# Output of a DFT surrogate (not simulated directly)

1. AgFeCr4Se8 (F-43m): ML-HSE06 ε$_∞$ 11.6
2. bilayer V2SeS2: ML-r2SCAN+rVV10 (remark: this method failed a lab check) work of separation 0.349 J/m²
3. amorphous (HfO$_2$)$_{0.45}$(SiO$_2$)$_{0.36}$(MgO)$_{0.19}$: ML-r2SCAN with HSE06's shift (remark: a learned potential made the glass; this method failed a lab check) predicted optical band gap E$_g$ from the Tauc plot 5.94 eV
4. monoclinic ScTaO$_4$(010) on monoclinic AlGa$_3$N$_4$(010) [wurtzite (11-20)]: ML-r2SCAN+rVV10 with HSE06 band edges valence band step from AlGa$_3$N$_4$ to ScTaO$_4$ -1.86 eV
5. rhombohedral BaTiO$_3$(11$\bar{2}$0) on rhombohedral Ba$_3$Nb$_2$O$_8$(01$\bar{1}$2): ML-r2SCAN+rVV10 with HSE06 band edges valence band step from Ba$_3$Nb$_2$O$_8$ to BaTiO$_3$ 0.38 eV
6. zirconium scandium uranium nitride Zr$_6$Sc$_3$U$_3$N$_{14}$ (R$\bar{3}$m): ML-HSE06 predicted E$_{gap}$ 0.00 eV
7. lutetium silver magnesium sulfide LuAgMg$_2$S$_4$ (Cmmm): ML-r²SCAN m$_e$* 0.47 mₑ
8. amorphous Ga$_{18}$Ge$_8$S$_{74}$ (at.%): ML-r2SCAN with HSE06's shift (remark: a learned potential made the glass; this method failed a lab check) predicted optical band gap E$_g$ from the Tauc plot 2.07 eV
9. SrGeTeO6 (P312), neutral O vacancy, O-rich: ML-r²SCAN formation enthalpy 3.14 eV
10. Mg-terminated KMgF$_3$(001) (cubic perovskite structure) covered by Ga(010): ML-r2SCAN+rVV10 with HSE06 band edges electron injection barrier 5.21 eV
11. zinc indium aluminum oxide ZnInAlO$_4$ (Cmcm), Sn atom occupying an Al lattice site, in the growth that favours it most: ML-r2SCAN with HSE06 band edges (remark: further charges may be stable) defect formation energy at mid-gap -0.21 eV
12. Ca-La-Co-Au compound CaLa$_4$CoAu$_7$ (F$\bar{4}$3m): ML-r²SCAN bulk elastic modulus 76 GPa